Rough figures, taken from calculations and perturbed at random.

Evaluating the conduction offset (film less substrate) for anti-bixbyite Mg<sub>3</sub>P<sub>2</sub>(110) covered by cubic Rb<sub>2</sub>O(110) with approximate r2SCAN+rVV10 with HSE06 band edges gives about 0.61 eV.
The approximate hybrid DFT (HSE06) binding energy (positive if they attract) (F_O(-1) + v_O(0) → F_O–v_O(-1)) for a pair made of a F-on-O substitution and a missing O atom in theta-alumina is about 0.6 eV.
With the approximate HSE06 with spin–orbit coupling functional, the segregation energy from the bulk for an atom of carbon neighbouring 3 Ti in a cavity of the amorphous Ti<sub>0.62</sub>Si<sub>0.38</sub> overlayer contacting the Si substrate (site 1 of sample 2) works out to -1.45 eV.
According to approximate hybrid DFT (HSE06), the metastable transition level below conduction band (-1/-2) for a pair made of a F-on-O substitution and a Ga-on-Zr substitution in monoclinic zirconia (P2<sub>1</sub>/c) equals about 0.51 eV.
For cobalt containing dissolved tantalum at 700 kelvin, approximate DFT (r2SCAN) gives the free energy of segregation to grain boundaries as -0.50 eV.
For Bi<sub>2</sub>Te<sub>2</sub>Se/WSi<sub>2</sub>N<sub>4</sub> bilayer (remark: this method failed a lab check: barrier for holes), the hole barrier from the lower sheet into the upper at the approximate r2SCAN+rVV10 with HSE06 band edges level of theory is 0.47 eV.
Method: approximate hybrid DFT (HSE06); property: migration barrier (in all three dimensions); structure: diffusion of interstitial Na in fluorite-type calcium fluoride (q = +1); value: about 2.32 eV.
Note that the approximate hybrid DFT (HSE06) transition level below conduction band (+3/+1) for a missing P atom in zinc blende indium phosphide is about 1.10 eV.
The approximate DFT (r2SCAN) value of the transition level above valence band (+2/+1) for a pair made of a substitutional Sb impurity and a monovacancy in silicon-I (remark: at or just beyond a band edge in HSE06) is about 0.10 eV.
Entry for largely disordered Al<sub>3</sub>Pt on a ZrO<sub>2</sub> substrate, with 4.5 O/nm² at the interface (remark: a learned potential made the glass): approximate DFT (r2SCAN) unrelaxed work of separation = about 3.11 J/m².
With exchange and correlation described by approximate r2SCAN+rVV10 with HSE06 band edges, the electron barrier for a tetragonal Ni<sub>3</sub>P(110) contact on tetragonal AgAlSe<sub>2</sub>(101) (remark: this method failed a lab check: a barrier's change between two metals on one substrate) is 1.33 eV.
Q: What is the approximate hybrid DFT (HSE06) binding energy (positive if they attract) (between neutral defects) for a pair made of a missing Ge atom and a missing Ge atom in zinc blende SiGe (ordered mixed crystal) (remark: v_Ge–v_Ge(0) can rearrange into a lower defect; v_Ge(0) can rearrange into a lower defect)? A: about 1.85 eV.
Within the approximate DFT (r2SCAN) approximation, the lowest energy found relative to the nearest pair (charge -4, 4.5 Å apart) for a pair made of a Li-on-Ga substitution and a Li-on-Ga substitution in wurtzite gallium nitride (P6<sub>3</sub>mc) (remark: Li_Ga–Li_Ga(-4) may not be converged) takes the value about -0.77 eV.
Within the approximate HSE06 with spin–orbit coupling approximation, the hole barrier from the first layer into the second for Zn0.625Mg0.375S0.5625Se0.4375/GaAs on GaAs(110) takes the value -1.39 eV.
